Surrogate-model predictions

* zinc-blende InP, Ga_P-P_In pair: estimated HSE06 charge-conserving binding energy for Ga_P(-1) + P_In(+2) → Ga_P–P_In(+1) 1.73 eV
* 2H-WS2 [P63/mmc], Mn interstitial and a single P atom replacing W side by side: estimated HSE06 (remark: shallow levels aren't counted) +1/0 level relative to the VBM 1.23 eV
* wurtzite AlN [P63mc], Mn substituting for Al with the K_Al substitutional defect as its nearest neighbour: ML-HSE06 (remark: shallow levels aren't counted) 0/-1 ionization level above the VBM 1.77 eV
* HfO2 [Pca21], Be atom occupying a Hf site next to a Sr atom occupying a Hf site: estimated HSE06 charge-conserving binding energy for Be_Hf(0) + Sr_Hf(0) → Be_Hf–Sr_Hf(0) 2.13 eV
* WSe2, As on interstitial sites, q = -1, bulk 2H: estimated r2SCAN migration energy 1.1 eV
* 4H-SiC, Sc_Si-V_Si pair carrying total charge -3: estimated r2SCAN long-range migration barrier 3.62 eV
* baddeleyite (ZrO2), nearest-neighbour pair of the Be_Zr substitutional defect and interstitial F: ML-HSE06 neutral-state association energy 0.71 eV
* Hf0.5Zr0.5O2 in hafnia's polar orthorhombic form, with Hf and Zr in alternate (001) planes, Cd_Hf-Ga_Hf pair: ML-estimated HSE06 (remark: shallow levels aren't counted) -2/-3 level below the conduction band minimum 4.14 eV
* θ-Al2O3, Ga occupying one Al site adjacent to a single W atom replacing Al: estimated HSE06 binding energy, neutral complex from neutral partners -0.06 eV
* β-Ga2O3, nearest-neighbour configuration of Ta at a site normally held by Ga and substitutional Ge on the Ga site: ML-HSE06 (remark: shallow levels aren't counted) transition level above valence band (+2/+1) 3.49 eV
* CaF2 [Fm-3m], Ta migration by the vacancy mechanism, fluorite-type, on Ca's site, paired with a vacancy of Ca, charge -2: surrogate HSE06 migration barrier 2.4 eV
* rock-salt MgO, one N atom in place of a host O atom paired with I on the O sublattice at nearest-neighbour distance: estimated HSE06 pair binding energy at total charge +4 0.75 eV
* C [Fd-3m], first-neighbour pair formed by Bi at a site normally held by C and S on the C sublattice: ML-estimated HSE06 binding energy for all-neutral constituents 2.62 eV
* cubic BAs [F-43m], substitutional yttrium on the boron sublattice paired with a V_As vacancy: ML-estimated HSE06 binding energy associated with Y_B(0) + v_As(0) → Y_B–v_As(0) 2.3 eV
* zinc-blende GaAs, C atom occupying an As site paired with Ga in place of one As atom: surrogate HSE06 defect-pair binding energy for C_As(-1) + Ga_As(+1) → C_As–Ga_As(0) 0.48 eV
* hexagonal La2O3 [P-3m1], Sn occupying one La site as a nearest neighbour of C substituting for O: ML-predicted HSE06 binding energy (positive if they attract) (C_O(-2) + Sn_La(+1) → C_O–Sn_La(-1)) 1.91 eV